Crystal; Space group; Theory; Birefringence in the long-wavelength limit
Nd2Th2O5S2; I4/mmm; ML-r²SCAN shifted to the HSE06 gap; 0.0133